ML-HSE06 predicts that Cs4Nb8Se11O11 (P21/c, No. 14) has a predicted energy gap of 1.6 eV.

ML-r2SCAN gives the (001) facet of ZnGaReO3N (P-4m2, No. 115) an IP of 4.4 eV.

ML-r2SCAN gives Y3Sb on amorphous Al2O3 (remark: a learned potential made the glass) a W_sep (unrelaxed) of 3.0 J/m².

ML-r2SCAN predicts that the Pd5B2–BAs(110) interface has an areal energy density of the interface of 1.2 J/m².

ML-r²SCAN+rVV10 with HSE06 band edges predicts that Mg(10-10) on a Li3Sb(110) substrate (remark: this method failed a lab check) has a Φ_Bn of 0.4 eV.

ML-r²SCAN+U gives SrMn4F12 (Im-3m, No. 229) an unscreened plasma frequency of 2.5 eV.

ML-r2SCAN gives the (011) facet of Sr6NbOs4O13 (P1, No. 1) a WF of 2.8 eV.

ML-r2SCAN predicts that a neutral vacant Pb site (Vac_{Pb}) in Pb3Ru (P-6m2, No. 187) (Pb-rich growth conditions) has a formation enthalpy of 0.8 eV.

ML-r²SCAN and r²SCAN+rVV10 predicts that C2H6KN4O4P (Fdd2, No. 43) has a high-frequency dielectric constant of 2.5.

ML-HSE06 with spin–orbit coupling predicts that In0.1875Ga0.8125N/InAs on GaN(0001) (remark: this method failed a lab check) has a hole barrier from In0.1875Ga0.8125N into InAs of -1.0 eV.

ML-r2SCAN gives Na3SiS3 (P21/c) a predicted energy gap of 3.7 eV.

ML-r²SCAN and HSE06 predicts that stannite Ag2ZnSiS4 has a static dielectric constant κ of 8.

ML-PBEsol predicts that the (010) facet of ZrB (Cmcm, No. 63) has a specific surface energy of 1.7 J/m².

ML-r2SCAN gives LaBe12Si (Fm-3c, No. 226) an unscreened plasma frequency of 3.9 eV.

ML-r²SCAN+U gives Ba2CoFe2O7 (P-421m, No. 113) a conduction-band effective mass of 17 m_0.

ML-r2SCAN gives a neutral vacant In site (Vac_{In}) in NiMnIn (Imma, No. 74) (In-rich growth conditions) a formation enthalpy of 1.7 eV.